| Crystal | Symmetry | Method | Reflectance (dip in reflectance) [%] |
|---|---|---|---|
| Ga1 Ir4 Si3 Zr2 | P-4m2 | ML-r2SCAN | 44.4 |
| La1 Pd3 Sn2 | P-62c | ML-r2SCAN | 40.9 |
| Y1 Zn1 Zr1 | Cmcm | ML-r2SCAN | 50.9 |
| Ca3 Ni2 Rh1 Sn3 | P-62m | ML-r2SCAN | 44.1 |
| La1 Ni5 Ti4 | P4/mmm | ML-r2SCAN | 45.0 |
| Ga6 Ir6 Zr1 | Immm | ML-r2SCAN | 46.6 |
| As3 Ba2 O2 Sc4 | R3 | ML-r2SCAN | 18.6 |
| IrZr5In6 | Immm | ML-r2SCAN | 45.1 |
| Sc3SPd2Ge3 | P4/mmm | ML-r2SCAN | 42.9 |
| Ag3 Ir2 V3 | P-62m | ML-r2SCAN | 53.9 |
| Ge1 Sb2 Zr6 | P-62m | ML-r2SCAN | 35.4 |
| Al14 Au1 Co1 Ge2 W2 | Cmcm | ML-r2SCAN | 53.1 |
| Cu1 Mg5 Sn4 | P4/mmm | ML-r2SCAN | 68.6 |
| Pd9 Pt1 Y2 | P4/mmm | ML-r2SCAN | 46.2 |
| C5 Ga4 Hf2 | R-3m | ML-r2SCAN | 25.8 |
| Cr3 O12 P1 Ti4 | P-6m2 | ML-r2SCAN+U | 15.4 |
| Ca1 Cu5 | P6/mmm | ML-r2SCAN | 53.0 |
| Ca2 In3 Ir4 Ti1 | P-4m2 | ML-r2SCAN | 49.1 |
| Ca1 Sb2 Sn1 | I4/mcm | ML-r2SCAN+rVV10 | 49.3 |
| Lu4SnTeC2S2 | C2 | ML-r2SCAN | 28.8 |
| Al8 Au1 Sc2 Ta1 Y1 | P4mm | ML-r2SCAN | 52.6 |
| B2 Fe11 Mn11 Zr2 | Pmmn | ML-r2SCAN | 52.3 |
| Sn2 Sr1 | Fd-3m | ML-r2SCAN | 44.6 |
| Zr3Ti2Sn3 | P63/mcm | ML-r2SCAN | 43.0 |